Actually the ML-estimated mean atomic volume of HoAsO (space group P-6m2) is 18.26 Å³.
Room-temperature ML-estimated average atomic volume of Ho0.3La0.7TiGe: 21.5 Å³
It is well established that the ML-estimated atomic volume Ω of Be2H10P4Pb3O20 (space group P-1) is 10.45 Å³.
The room-temperature ML-estimated volume per atom of Ge2O7S3Tm4 comes to 14.80 Å³ per atom.
Ti3Ni | ML-estimated average atomic volume | 15.95 Å³
Does anyone have the ML-estimated atomic volume of RbAlBr4 handy?
It's 37 Å³.
Typical ML-estimated atomic volume of Cs3LaF6 (Fm-3m): 24.6 Å³
Regarding H5CBrO6, its ML-estimated volume per atom is 10.1 Å³.
As a reference point, TaAuSe4 has an ML-estimated average atomic volume of 22.9 Å³.
Summary
KBP2O7
ML-estimated volume per atom: 12.5 Å³
props['Li3Mn2Se4']['ML-estimated volume per atom'] = '22.3 Å³'
If I recall correctly, K2MgCrN6O12 has an ML-estimated volume per atom V₀ of 12.7 Å^3.
The ML-estimated volume per atom shown by YBe13 is 9.48 Å³.
The ML-estimated volume per atom of LuCu4Ni is usually quoted as 13.8 Å³.